Learned estimates of DFT results (not simulated directly).

ML-HSE06 predicts that GaV2S6 (Cm, monoclinic) has a predicted band gap of 0.98 eV. ML-RPBE gives a (001)-oriented surface of TiRuAl2Si2 (F222, orthorhombic) an adsorption energy of H by RPBE of -0.24 eV. ML-r²SCAN gives Rb2Mg2RhNb3O12 (P-1, triclinic) a predicted band gap of 2.49 eV. ML-r²SCAN gives LiCd2 (Immm, orthorhombic) a shear modulus of 18.6 GPa. ML-r2SCAN+rVV10 gives LiI(100) [Fm-3m] on TaN(100) [Fm-3m], lattice match 2 (remark: this method failed a lab check) a work of separation of 0.60 J/m². ML-r2SCAN+D3 gives amorphous Ge22Ga8Te70 (remark: a learned potential made the glass) a formation energy of 0.00 eV/atom. ML-HSE06 gives amorphous arsenic-tellurium-sulfur (11 at.% As, 68 at.% Te and 21 at.% S) (remark: a learned potential made the glass) a predicted gap without tail states of 1.30 eV. ML-r2SCAN with HSE06's shift gives amorphous Mo91Ge9 oxide (remark: a learned potential made the glass; this method failed a lab check) a predicted Tauc gap of 3.93 eV. ML-HSE06+D3 gives TmInTe3 (P2_1/m, monoclinic) (remark: 4f levels left out) a predicted band gap of 1.28 eV. ML-r2SCAN+rVV10 predicts that BaSb2O6(11-20) [P-31m] on CoPt(001) [P4/mmm] (remark: this method failed a lab check) has a work of separation of 2.55 J/m². ML-r2SCAN+U+rVV10 predicts that a (01-1)-oriented surface of copper(II) metaphosphate (P-1, triclinic) has an ionization potential of 8.36 eV. ML-r²SCAN predicts that amorphous Si64Ca36 oxynitride with 37% N (remark: a learned potential made the glass) has a predicted gap with tail states of 3.41 eV. ML-r2SCAN with hybrid band edges gives the Si/amorphous Zr0.6Al0.4O1.8 interface (remark: a learned potential made the glass; this method failed a lab check) an electron barrier of 1.31 eV. ML-r2SCAN+rVV10 gives W2Ni2Sb glass (remark: a learned potential made the glass) a density of 13.10 g/cm³. ML-r2SCAN+rVV10 gives BaHBr(001) [P4/nmm] on Si(100) [Fd-3m], lattice match 3 (remark: this method failed a lab check) a work of separation of 0.43 J/m². ML-r2SCAN+rVV10 predicts that AlBiS3 (C2/m, monoclinic) (remark: without LO-TO splitting) has a highest zone-center phonon of 469 cm-1. ML-r2SCAN with HSE06 band edges predicts that the 4H-SiC(0001)–Nb5Si3 interface (remark: this method failed a lab check) has an electron barrier of 1.27 eV. ML-HSE06 gives NaBaAlWO6 (P1, triclinic) an electronic permittivity of 3.81. ML-r2SCAN with HSE06's shift predicts that amorphous Si88Mg12 oxynitride with 65% N (remark: a learned potential made the glass; this method failed a lab check) has a predicted Tauc gap of 4.93 eV. ML-r²SCAN gives a (01-13)-oriented surface of Lu2Zr2Si3O13 (P-3m1, trigonal) (from the bulk band edges) an ionization potential of 7.73 eV. ML-r²SCAN predicts that dilute-limit Ru incorporation in manganese metal (I-43m, cubic) has a heat of solution from its element of -0.70 eV. ML-HSE06 predicts that K4PdSb2Se8 (P-1, triclinic) has a predicted band gap of 2.10 eV. ML-r²SCAN gives TiVB18 (Imm2) a formation energy of -0.22 eV/atom. ML-r²SCAN predicts that Ni3SiAg3 (Ia-3d) has a shear modulus of 47.4 GPa.